{"compound": "amorphous Y0.8Ga0.2O1.09N0.27–GaN interface", "method": "ML-r2SCAN with hybrid band edges", "remark": "a learned potential made the glass; this method failed a lab check", "electron barrier [eV]": 1.06}
{"compound": "amorphous Al0.6La0.4O1.5 on monolayer WSe2", "method": "ML-r2SCAN with hybrid band edges", "remark": "a learned potential made the glass; this method failed a lab check", "electron barrier [eV]": 2.40}
{"compound": "amorphous Si0.7Er0.3O1.85 on InGaAs2", "method": "ML-r2SCAN with hybrid band edges", "remark": "a learned potential made the glass; this method failed a lab check; 4f levels left out", "electron barrier [eV]": 3.98}
{"compound": "amorphous Tb0.7Zr0.3O1.65–GaN interface", "method": "ML-r2SCAN with hybrid band edges", "remark": "a learned potential made the glass; this method failed a lab check; 4f levels left out", "electron barrier [eV]": 1.46}
{"compound": "amorphous La0.7Ba0.3O1.16N0.13–GaN interface", "method": "ML-r2SCAN with hybrid band edges", "remark": "a learned potential made the glass; this method failed a lab check", "electron barrier [eV]": 0.81}
{"compound": "amorphous Tb0.6Zr0.4O1.7–GaN interface", "method": "ML-r2SCAN with hybrid band edges", "remark": "a learned potential made the glass; this method failed a lab check; 4f levels left out", "electron barrier [eV]": 1.48}
{"compound": "amorphous Al0.8Zr0.2O1.37N0.15–In2AsP interface", "method": "ML-r2SCAN with hybrid band edges", "remark": "a learned potential made the glass; this method failed a lab check", "electron barrier [eV]": 3.04}
{"compound": "amorphous Ta0.9Si0.1O2.45 on InSb", "method": "ML-r2SCAN with hybrid band edges", "remark": "a learned potential made the glass; this method failed a lab check", "electron barrier [eV]": 2.39}
{"compound": "amorphous Ge0.6Mg0.4O1.37N0.15–InGaAs2 interface", "method": "ML-r2SCAN with hybrid band edges", "remark": "a learned potential made the glass; this method failed a lab check", "electron barrier [eV]": 1.72}
{"compound": "amorphous Zr0.8Ta0.2O2.1 on 4H-SiC", "method": "ML-r2SCAN with hybrid band edges", "remark": "a learned potential made the glass; this method failed a lab check", "electron barrier [eV]": 0.30}
{"compound": "amorphous Mg0.7Al0.3O1.15–InP interface", "method": "ML-r2SCAN with hybrid band edges", "remark": "a learned potential made the glass; this method failed a lab check", "electron barrier [eV]": 2.31}
{"compound": "amorphous Al0.5Zr0.5O1.27N0.32–GaN interface", "method": "ML-r2SCAN with hybrid band edges", "remark": "a learned potential made the glass; this method failed a lab check", "electron barrier [eV]": 1.37}
{"compound": "amorphous Al0.5P0.5O1.45N0.36–Ga2AsSb interface", "method": "ML-r2SCAN with hybrid band edges", "remark": "a learned potential made the glass; this method failed a lab check", "electron barrier [eV]": 3.69}
{"compound": "amorphous B0.7Ga0.3Se1.29N0.14 on Si3Ge", "method": "ML-r2SCAN with hybrid band edges", "remark": "a learned potential made the glass; this method failed a lab check", "electron barrier [eV]": 1.68}
{"compound": "amorphous Mg0.5Si0.5O0.91N0.39–GaAs interface", "method": "ML-r2SCAN with hybrid band edges", "remark": "a learned potential made the glass; this method failed a lab check", "electron barrier [eV]": 2.38}
{"compound": "amorphous B0.8Tb0.2O1.5 on 4H-SiC", "method": "ML-r2SCAN with hybrid band edges", "remark": "a learned potential made the glass; this method failed a lab check; 4f levels left out", "electron barrier [eV]": 2.46}
{"compound": "amorphous Y0.5Ge0.5O1.07N0.46 on GaN", "method": "ML-r2SCAN with hybrid band edges", "remark": "a learned potential made the glass; this method failed a lab check", "electron barrier [eV]": 1.03}
{"compound": "amorphous Zr0.9Tb0.1O1.95–4H-SiC interface", "method": "ML-r2SCAN with hybrid band edges", "remark": "a learned potential made the glass; this method failed a lab check; 4f levels left out", "electron barrier [eV]": 0.28}
{"compound": "amorphous Sc0.6Zr0.4O1.7–monolayer WSe2 interface", "method": "ML-r2SCAN with hybrid band edges", "remark": "a learned potential made the glass; this method failed a lab check", "electron barrier [eV]": 1.65}
{"compound": "amorphous B0.9Mg0.1O1.45–GaN interface", "method": "ML-r2SCAN with hybrid band edges", "remark": "a learned potential made the glass; this method failed a lab check", "electron barrier [eV]": 4.52}
{"compound": "amorphous In0.8Y0.2O1.5 on monolayer MoS2", "method": "ML-r2SCAN with hybrid band edges", "remark": "a learned potential made the glass; this method failed a lab check", "electron barrier [eV]": -0.13}
{"compound": "amorphous Zn0.6Sr0.4O–4H-SiC interface", "method": "ML-r2SCAN with hybrid band edges", "remark": "a learned potential made the glass; this method failed a lab check", "electron barrier [eV]": -1.27}
{"compound": "amorphous Zn0.6Hf0.4O1.4–InAs interface", "method": "ML-r2SCAN with hybrid band edges", "remark": "a learned potential made the glass; this method failed a lab check", "electron barrier [eV]": 2.20}
{"compound": "amorphous Al0.7La0.3O0.91N0.39–GaN interface", "method": "ML-r2SCAN with hybrid band edges", "remark": "a learned potential made the glass; this method failed a lab check", "electron barrier [eV]": 1.67}
{"compound": "amorphous Zr0.6Si0.4O1.22N0.52–GaN interface", "method": "ML-r2SCAN with hybrid band edges", "remark": "a learned potential made the glass; this method failed a lab check", "electron barrier [eV]": 1.43}
{"compound": "amorphous In2O3 on monolayer MoSe2", "method": "ML-r2SCAN with hybrid band edges", "remark": "a learned potential made the glass; this method failed a lab check", "electron barrier [eV]": -1.35}
{"compound": "amorphous Al2S3–monolayer MoTe2 interface", "method": "ML-r2SCAN with hybrid band edges", "remark": "a learned potential made the glass; this method failed a lab check", "electron barrier [eV]": 1.11}
{"compound": "amorphous N2Hf2O7–GaP interface", "method": "ML-r2SCAN with hybrid band edges", "remark": "a learned potential made the glass; this method failed a lab check", "electron barrier [eV]": 0.97}
{"compound": "amorphous Sr0.6Si0.4O1.2N0.13–4H-SiC interface", "method": "ML-r2SCAN with hybrid band edges", "remark": "a learned potential made the glass; this method failed a lab check", "electron barrier [eV]": 0.85}
{"compound": "amorphous HfO1.71P0.19–4H-SiC interface", "method": "ML-r2SCAN with hybrid band edges", "remark": "a learned potential made the glass; this method failed a lab check", "electron barrier [eV]": 0.90}
{"compound": "amorphous Nb0.9Hf0.1O2.1N0.23–InGaAs2 interface", "method": "ML-r2SCAN with hybrid band edges", "remark": "a learned potential made the glass; this method failed a lab check", "electron barrier [eV]": 1.34}
{"compound": "amorphous Al0.8Sm0.2O1.5–monolayer MoS2 interface", "method": "ML-r2SCAN with hybrid band edges", "remark": "a learned potential made the glass; this method failed a lab check; 4f levels left out", "electron barrier [eV]": 2.64}